Neural-network predictions (not calculations)

When Ca2Y10Al3Ga3 (space group P-3m1) is calculated with ML-r2SCAN, the predicted band gap is 0.00 eV.
When the (321) surface of La3Al4As4 (space group I-43m) is calculated with ML-r2SCAN, the surface energy σ is 0.77 J/m2.
We ran ML-r2SCAN+rVV10 on AcRb2S4Y (space group P2/m, monoclinic) (remark: without LO-TO splitting) and found that its highest-frequency Γ mode without LO–TO splitting is 277 cm^-1.
When Ca4Au3Si (space group P4/mmm) is calculated with ML-PBEsol, the ΔH_f is -0.66 eV/atom.
When O6WY2 (space group P2/c, monoclinic) is calculated with ML-r2SCAN (remark: without LO-TO splitting), the highest-frequency Γ mode without LO–TO splitting is 855 cm^-1.
When Co2GeMn3O24P6 (space group P1, triclinic) is calculated with ML-r2SCAN+U, the electron effective mass m* is 1.86 mₑ.
When an Ag(111) coating on KBr(001) is calculated with ML-r2SCAN+rVV10 with HSE06 band edges, the electron injection barrier is 2.42 eV.
We ran ML-HSE06 on the (101) surface of BeSnAs2 (space group I-42d) (from the bulk band edges) and found that its ionization potential is 4.88 eV.